Output of a DFT surrogate for possibly hypothetical materials.

[ML-r2SCAN meta-GGA] a-SiO2/a-HfO2 (oxide layer: 75% Ca + 25% Nd) (remark: a learned potential made the glass; this method failed a lab check; the HfO2 is largely crystalline): Vth change = -0.815 V
[ML-r2SCAN meta-GGA] amorphous SiO2/HfO2 with an oxide layer of 75% Sc and 25% Hg (remark: a learned potential made the glass; this method failed a lab check; the HfO2 is largely crystalline): Vth change = -0.488 V